Surrogate-model predictions

formula, functional, remark, result
tetragonal Sn(100)/monoclinic Nb₆C₅(110) interface, ML-predicted r2SCAN+rVV10, -, work of separation (WoS) 2.23 J/m²
Al(111) on LiF(110) (rock salt structure), ML-predicted r2SCAN+rVV10, this method failed a lab check: a work of adhesion's change between two substrates, interfacial cleavage energy 0.48 J/m²
tetragonal Ta₅Si₃(110)/rhombohedral Ni₃C(01-12) interface, ML-predicted r2SCAN+rVV10, -, work of separation (WoS) 4.88 J/m²
cubic ScS(100)/orthorhombic BaH₂(100) interface, ML-predicted r2SCAN+rVV10, this method failed a lab check: work of separation, work of separation (WoS) 0.91 J/m²
MAX-phase Ti₂GaN(0001)/hexagonal Tc(10-11) interface, ML-predicted r2SCAN+rVV10, -, work of separation (WoS) 5.88 J/m²
cubic PtAl(100)/tetragonal Ta₃B₂(100) interface, ML-predicted r2SCAN+rVV10, -, work of separation (WoS) 3.66 J/m²
orthorhombic BaCu₂Se₂(100)/tetragonal K₂UO₄(001) interface, ML-predicted r2SCAN+rVV10, -, work of separation (WoS) 0.72 J/m²
cubic SrTl(110)/fcc Rh(111) interface, ML-predicted r2SCAN+rVV10, -, work of separation (WoS) 2.84 J/m²
CsCl-type YbIn(110)/orthorhombic Zr₃AlN(001) interface, ML-predicted r2SCAN+rVV10, -, work of separation (WoS) 2.24 J/m²
cubic NiMnSb(100)/tetragonal LaCuOS(001) interface, ML-predicted r2SCAN+rVV10, this method failed a lab check: work of separation, work of separation (WoS) 2.52 J/m²
Pm-3m SrHg(111) on I4/mmm Mn2Au(001), ML-predicted r2SCAN+rVV10, -, work of separation (WoS) 1.94 J/m²
rhombohedral Al₂O₃(0001)/hexagonal K₃As(0001) interface, ML-predicted r2SCAN+rVV10, -, work of separation (WoS) 1.21 J/m²